Cmcm BaPdS2(010) on Pnma SrIn2O4(001); ML-r²SCAN+rVV10; shortest interatomic distance across the interface: 2.54 angstrom
AlAs (110) [F-43m]/CdSe (10-10) [P6<sub>3</sub>mc]; ML-r²SCAN+rVV10; shortest interatomic distance across the interface: 2.43 angstrom
Ti<sub>2</sub>AlN (0001) [P6<sub>3</sub>/mmc]/HfSiO<sub>4</sub> (100) [I4<sub>1</sub>/amd]; ML-r²SCAN+rVV10; shortest interatomic distance across the interface: 2.05 angstrom
Ga (001) [Cmce]/HfTe<sub>3</sub> (001) [P2<sub>1</sub>/m]; ML-r²SCAN+rVV10; shortest interatomic distance across the interface: 2.83 angstrom
LiPb (11-20) [R-3m]/Ga<sub>2</sub>AsP (100) [P-4m2] [zincblende (110)]; ML-r²SCAN+rVV10; shortest interatomic distance across the interface: 2.54 angstrom
F-43m ZnS(110) on P63/mmc WSe2(0001); ML-r²SCAN+rVV10; shortest interatomic distance across the interface: 3.45 angstrom
ZrO<sub>2</sub> (001) [P4<sub>2</sub>/nmc]/SrSi<sub>6</sub>N<sub>8</sub> (100) [Imm2]; ML-r²SCAN+rVV10; shortest interatomic distance across the interface: 1.65 angstrom
Bi<sub>2</sub>SiO<sub>5</sub> (100) [Cmc2<sub>1</sub>]/CoPt (001) [P4/mmm]; ML-r²SCAN+rVV10; shortest interatomic distance across the interface: 1.93 angstrom